Values estimated by a neural network:

Calculations on HgPb4 (R-3m, no. 166) with ML-PBEsol yield a phonon-limited resistivity at 300 K of 28.4 μΩ cm.
With ML-r²SCAN, we obtain for a (100) slab of TiNi2Cu (Pmmn, no. 59) a work function of 4.64 eV.